# Learned estimates of DFT results for materials that may not exist (not simulated directly)

Compound & Space group & System & Method & Remark & Result \\
\hline
EuPGe₃ & P-3 & - & ML-r²SCAN & - & estimated band gap 0.00 eV \\
Zn(0001)–single-layer PdSe₂ interface & - & - & ML-r²SCAN+rVV10 & - & unrelaxed work of separation W_sep 0.54 J/m2 \\
InMgTh₂O₆ & P2₁/c & - & ML-r²SCAN+U & - & estimated band gap 2.46 eV \\
Hf3Rh5 on Si(001) & - & - & ML-r²SCAN with HSE06 band edges & this method failed a lab check & n-type Schottky barrier height 0.55 eV \\
VBeNaO₄ & I-4 & - & ML-r²SCAN & - & electron effective mass m* 5.7 mₑ \\
AlZnSbSe & R3m & F_Se & an ML model of the study of a defect (r²SCAN, against HSE06's band edges) & further charges may be stable & E_f(defect) at EF = (EV + EC)/2 for the most favorable chemical potentials 2.01 eV \\
GaIrSc & P-62m & neutral V_Sc, Sc-rich & ML-r²SCAN & - & defect formation enthalpy ΔHf 3.83 eV \\
a-Co₀.₈₁Zr₀.₁₅Ni₀.₀₄ & - & - & ML-r²SCAN & a learned potential made the glass & formation energy per atom (E_form) -0.01 eV per atom \\
AgYBaTe₃ & Cmcm & - & ML-r²SCAN & - & formation enthalpy -1.50 eV per atom \\
ZnBiLaO₄ & P4/nmm & - & ML-r²SCAN+rVV10 & - & modulus of elasticity in shear 43.3 GPa \\
InSiSe₃ & C2/m & - & ML-r²SCAN+rVV10 & - & hole effective mass 0.90 mₑ \\
GaAs(110) covered by PdSn & - & - & ML-r²SCAN & - & interfacial energy γ 0.89 J/m2 \\
ZnGeF₄ & P2₁ & - & ML-r²SCAN and HSE06 & - & clamped-ion dielectric permittivity ε(∞) 2.50 \\
TiSe(10-10) contact on cubic ZnS(110) & - & - & ML-r²SCAN+rVV10 with HSE06 band edges & this method failed a lab check & n-type Schottky barrier height 1.03 eV \\
Mg₃Sc₂Sr & P4/mmm & - & ML-r²SCAN & - & plasma frequency ωp 3.19 eV \\
La₅SbTe₄ & I4/m & (110) surface plane & ML-r²SCAN+rVV10 & - & WF 2.67 eV \\